Machine-learning estimates, not calculations

wurtzite AlN, complex of substitutional As on the N sublattice and Si in place of one Al atom by ML-estimated HSE06 (remark: shallow levels aren't counted) -> CBM-referenced depth of ε(+2/+1) 5.01 eV
silicon, interstitial Cl next to interstitial Na by ML-estimated HSE06 (remark: shallow levels aren't counted) -> charge transition level (+1/0) below the conduction band minimum 0.28 eV